# Approximate values from a learned model for known or invented materials (not calculations)

At the ML-r2SCAN level, a neutral phosphorus vacancy defect in tetragonal BeSnP₂ (P4̄m2, No. 115) (under phosphorus-rich conditions) shows a formation energy of 2.05 eV.
According to ML-r2SCAN, a neutral yttrium vacancy defect in rhombohedral YHf₂Fe₉ (R3̄m, No. 166) (under yttrium-rich conditions) has a formation energy of 3.86 eV.
According to ML-r2SCAN, a neutral boron vacancy defect in cubic Y₃Sc₂B₃O₁₂ (Ia3̄d, No. 230) (under boron-rich conditions) has a formation energy of 10.37 eV.
According to ML-r2SCAN, a neutral beryllium vacancy defect in orthorhombic CdBe₂S₃ (Cmc2₁, No. 36) (under beryllium-rich conditions) has a formation energy of 5.06 eV.
According to ML-r2SCAN, a neutral Sn vacancy in LaPtSn2 (Cmcm) (Sn-rich) has a formation energy of 1.17 eV.
At the ML-r2SCAN level, a neutral oxygen vacancy defect in tetragonal KSi₂Ag₁₀GeAsO₁₃ (P4/nmm, No. 129) (under oxygen-rich conditions) shows a formation energy of 2.19 eV.
At the ML-r2SCAN+rVV10 level, a neutral Te vacancy in AgCu2TaTe4 (P-42m) (Te-rich) shows a formation energy of 3.31 eV.
According to ML-r2SCAN, a neutral fluorine vacancy defect in orthorhombic Ba₂Yb₂F₉ (Pnma, No. 62) (under fluorine-rich conditions) has a formation energy of 5.77 eV.